Estimates for ideal, clean interfaces

[ML-predicted r2SCAN+rVV10] NbIr₃ (110) [Pm3̄m]/rhenium (101̄0) [P6₃/mmc] stack: interfacial work of separation = 5.25 J/m²
[ML-predicted r2SCAN+rVV10] tantalum disilicide (0001) [P6₄22]/cesium tellurium chloride (111) [Fm3̄m] stack (remark: this method failed a lab check: work of separation): interfacial work of separation = 0.69 J/m²
[ML-predicted r2SCAN+rVV10] LaMg₂ (100) [Fd3̄m]/TaIr₃ (100) [Pm3̄m] stack: interfacial work of separation = 3.83 J/m²
[ML-predicted r2SCAN+rVV10] P4/mbm Hf3Ge2(110) on F-43m ZnS(111)A (remark: this method failed a lab check: work of separation): interfacial work of separation = 2.12 J/m²
[ML-predicted r2SCAN+rVV10] I-42m NiSi3P4(100) on Pca21 HfO2(100): interfacial work of separation = 0.69 J/m²
[ML-predicted r2SCAN+rVV10] R-3 Pd20Te7(11-20) on Fdd2 Ag2O3(010) (remark: this method failed a lab check: work of separation): interfacial work of separation = 2.61 J/m²
[ML-predicted r2SCAN+rVV10] cobalt (0001) bonded to Zr-terminated calcium zirconate (010) (remark: this method failed a lab check: a work of adhesion's change between two substrates): interfacial work of separation = 1.5 J/m²
[ML-predicted r2SCAN+rVV10] tantalum (110) bonded to vanadium monoboride (111) (remark: this method has passed no lab check, and failed one on pairs that react): interfacial work of separation = 5.08 J/m²
[ML-predicted r2SCAN+rVV10] ruthenium aluminide (110) [Pm3̄m]/copper diselenide (101) [Pnnm] stack: interfacial work of separation = 2.48 J/m²
[ML-predicted r2SCAN+rVV10] silver (111) [Fm3̄m]/Ag₃Sn (021) [Pmmn] stack: interfacial work of separation = 1.99 J/m²
[ML-predicted r2SCAN+rVV10] VRh₃ (100) [Pm3̄m]/Nb₃Pt (110) [Pm3̄n] stack: interfacial work of separation = 4.9 J/m²
[ML-predicted r2SCAN+rVV10] TaRu (110) [P4/mmm]/molybdenum phosphide (101̄1) [P6̄m2] stack: interfacial work of separation = 4.66 J/m²
[ML-predicted r2SCAN+rVV10] Pm-3m PrB6(111) on Pm-3m Ni3Ge(111): interfacial work of separation = 2.5 J/m²
[ML-predicted r2SCAN+rVV10] Fm-3m Au(110) on P-43m Cu3NbSe4(110) (remark: this method failed a lab check: work of separation): interfacial work of separation = 1.15 J/m²
[ML-predicted r2SCAN+rVV10] aluminum (001) bonded to hafnium germanate (112) (remark: this method failed a lab check: a work of adhesion's change between two substrates): interfacial work of separation = 1.95 J/m²
[ML-predicted r2SCAN+rVV10] Fm-3m DyH2(110) on C2/m Nb2Se(001): interfacial work of separation = 1.39 J/m²
[ML-predicted r2SCAN+rVV10] Fd-3m CoCr2O4(110) on P21/c As2Se3(010): interfacial work of separation = 0.79 J/m²
[ML-predicted r2SCAN+rVV10] magnesium germanium phosphide (001) [I4̄2d]/magnesium stannide (111) [Fm3̄m] stack: interfacial work of separation = 1.18 J/m²
[ML-predicted r2SCAN+rVV10] niobium monoxide (100) [Pm3̄m]/AlInAs₂ (001) [P4̄m2] [zincblende (100)] stack (remark: this method failed a lab check: work of separation): interfacial work of separation = 1.96 J/m²
[ML-predicted r2SCAN+rVV10] ditungsten carbide (010) [Pbcn]/cadmium bromide (0001) [P6₃mc] stack (remark: this method failed a lab check: work of separation): interfacial work of separation = 1.06 J/m²
[ML-predicted r2SCAN+rVV10] ruthenium (101̄0) [P6₃/mmc]/strontium selenide (100) [Fm3̄m] stack (remark: this method failed a lab check: work of separation): interfacial work of separation = 1.88 J/m²
[ML-predicted r2SCAN+rVV10] calcium (111) bonded to N-terminated tungsten carbide-structured tantalum nitride (0001) (remark: this method has passed no lab check, and failed one on pairs that react): interfacial work of separation = 4.53 J/m²
[ML-predicted r2SCAN+rVV10] niobium gallium carbide (101̄0) [P6₃/mmc]/tungsten ditelluride (001) [Pmn2₁] stack: interfacial work of separation = 0.93 J/m²
[ML-predicted r2SCAN+rVV10] P-31c Ti6O(10-10) on P-3m1 Rb2PtC2(11-20) (remark: this method failed a lab check: work of separation): interfacial work of separation = 1.72 J/m²
[ML-predicted r2SCAN+rVV10] copper indium telluride (110) [I4̄2d]/lithium iodide (110) [Fm3̄m] stack: interfacial work of separation = 0.49 J/m²
[ML-predicted r2SCAN+rVV10] I222 Ag2BaSnS4(001) on Fm-3m KBr(110): interfacial work of separation = 0.42 J/m²
[ML-predicted r2SCAN+rVV10] Cmcm Sr3Sn2O7(100) on R-3m NaInSe2(10-14): interfacial work of separation = 0.98 J/m²
[ML-predicted r2SCAN+rVV10] VRh₃ (100) [Pm3̄m]/titanium nitride (100) [Fm3̄m] stack: interfacial work of separation = 3.07 J/m²
[ML-predicted r2SCAN+rVV10] niobium (110) bonded to molybdenum mononitride (101̄0) (remark: this method has passed no lab check, and failed one on pairs that react): interfacial work of separation = 4.16 J/m²
[ML-predicted r2SCAN+rVV10] BiGaO₃ (001) [Pcca]/potassium fluoride (100) [Fm3̄m] stack: interfacial work of separation = 0.5 J/m²
[ML-predicted r2SCAN+rVV10] YPt₂ (110) [Fd3̄m]/TiRu (100) [Pm3̄m] stack: interfacial work of separation = 4.29 J/m²
[ML-predicted r2SCAN+rVV10] Bi₃Se₄ (0001) [R3̄m]/Sb₂Te₂Se (0001) [R3̄m] stack (remark: this method failed a lab check: work of separation): interfacial work of separation = 0.29 J/m²